Estimates from a network trained on simulations for possibly hypothetical materials (not calculations):

When the cubic V3Sb(100)/cubic ScPt3(110) interface, lattice match 2 is calculated with ML-r2SCAN+rVV10 (remark: this method failed a lab check), the interfacial work of separation is 4.73 J/m2.

When the Fe_{i} defect in ZnO (zinc oxide) [F-43m] is calculated with ML-HSE06 (remark: further charges may be stable), the E(1+/0) - E_VBM is 2.44 eV.

When the La4RuN (112) surface [C2/m] is calculated with ML-r²SCAN, the surface formation energy is 0.59 J/m2.

We ran ML-HSE06+SOC on the junction between Si1−xGex (x = 0.34375) and Si1−xGex (x = 0.75) (substrate: Si0.8125Ge0.1875(001)) (remark: this method failed a lab check) and found that its valence band discontinuity ΔE_v (positive if higher in Si0.65625Ge0.34375) is -0.43 eV.

We ran ML-r²SCAN on the Mg2Ge2SbP3 (40-1) surface [C2] and found that its surface formation energy is 0.72 J/m2.

We ran ML-r2SCAN+U on the (10-14) face of PbHfO3 (lead hafnate) [R-3c] and found that its VBM depth below vacuum is 5.79 eV.

We ran ML-r2SCAN and HSE06 on Y2Zr4RhO12 [Ibca] and found that its static relative permittivity is 20.4.

When KTlTeS [Cc] is calculated with ML-r2SCAN+rVV10, the estimated E_gap is 1.17 eV.